Pd5Tl3 (Pmma) by ML-r2SCAN => intensity reflection coefficient at 633 nm 62.9 %